Machine-learning estimates for materials that may not exist

La₀.₅Bi₀.₅ScO₃/PbSnO₃ heterojunction, coherently strained to (001)-oriented KTaO₃
functional: an ML model of a dielectric-dependent hybrid+SOC
remark: this method failed a lab check
ΔEv (La₀.₅Bi₀.₅ScO₃ relative to PbSnO₃): 0.34 eV

NaNbO₃/K₀.₅Na₀.₅Nb₀.₅Sb₀.₅O₃ heterojunction, coherently strained to (001)-oriented KNbO₃
functional: an ML model of a dielectric-dependent hybrid+SOC
remark: this method failed a lab check
ΔEv (NaNbO₃ relative to K₀.₅Na₀.₅Nb₀.₅Sb₀.₅O₃): 0.43 eV

NaNbO3/K0.5Na0.5TaO3 on SrTiO3(001)
functional: an ML model of a dielectric-dependent hybrid+SOC
remark: this method failed a lab check
ΔEv (NaNbO₃ relative to K₀.₅Na₀.₅TaO₃): 0.09 eV

SrZrO3/BiYO3 on La0.5Bi0.5LuO3(001)
functional: an ML model of a dielectric-dependent hybrid+SOC
remark: this method failed a lab check
ΔEv (SrZrO₃ relative to BiYO₃): -1.39 eV

K0.5Ag0.5Nb0.75Sb0.25O3/Ca0.5Pb0.5Hf0.75Ti0.25O3 on BiSc0.5In0.5O3(001)
functional: an ML model of a dielectric-dependent hybrid+SOC
remark: this method failed a lab check
ΔEv (K₀.₅Ag₀.₅Nb₀.₇₅Sb₀.₂₅O₃ relative to Ca₀.₅Pb₀.₅Hf₀.₇₅Ti₀.₂₅O₃): -0.92 eV

BaTiO₃/K₀.₅Na₀.₅NbO₃ heterojunction, coherently strained to (001)-oriented SrTiO₃
functional: an ML model of a dielectric-dependent hybrid+SOC
remark: this method failed a lab check
ΔEv (BaTiO₃ relative to K₀.₅Na₀.₅NbO₃): 0.36 eV

β-(Al₀.₂₅Ga₀.₇₅)₂O₃/β-Al₁.₂₅In₀.₅Ga₀.₂₅O₃ heterojunction, coherently strained to (2̄01)-oriented β-Al₀.₇₅Ga₁.₂₅O₃
functional: an ML model of a dielectric-dependent hybrid+SOC
remark: this method failed a lab check
ΔEv (β-Al₀.₅Ga₁.₅O₃ relative to β-Al₁.₂₅In₀.₅Ga₀.₂₅O₃): -0.21 eV

AgTaO₃/AgTaO₃ heterojunction, coherently strained to (001)-oriented GdScO₃
functional: an ML model of a dielectric-dependent hybrid+SOC
remark: this method failed a lab check
ΔEv (first layer relative to the second layer): 0.02 eV